Task: estimate the ML-r2SCAN, quasi-harmonic to first order result for CAg [P4/nmm].
Answer: α_V/3 at 300 K (r2SCAN) 17 ×10⁻⁶ K⁻¹